Calculated results with some random noise added

| crystal | symmetry | system | method | remark | result |
|---|---|---|---|---|---|
| wurtzite GaN | - | Al–N complex (Al_{Ga}–N_{i}) | approximate HSE | - | acceptor level (0/−1) below E_c 0.72 eV |
| alpha-Al2O3 | R-3c | C–Cu complex (C_{O}–Cu_{i}) | approximate HSE | a level of C_O–Cu_i may be missing | complex binding energy for neutral pair from neutral constituents (positive = bound) 5.92 eV |
| monoclinic HfO2 | P21/c | Y on Hf's site next to a vacancy of O | approximate HSE | - | complex binding energy for Y_{Hf} (q = -1) + V_{O} (q = 0) ⇌ (Y_{Hf}–V_{O}) (q = -1) (positive = bound) 0.27 eV |
| 3C-SiC | F-43m | migration of the Sb interstitial, triply positive | approximate HSE | r2SCAN's barrier changed by -0.59 eV from the smaller supercell to the larger, so it may not be converged in the cell's size; In r2SCAN a form with the displaced host atom further from the guest, or the host further rearranged, lies up to 0.5 eV below the lowest compact form | E_mig for 3D diffusion 3.28 eV |
| diamond cubic Si | - | Ag–H complex (Ag_{Si}–H_{i}) | approximate HSE | - | complex binding energy for Ag_{Si} (q = 0) + H_{i} (q = +1) ⇌ (Ag_{Si}–H_{i}) (q = +1) (positive = bound) 1.11 eV |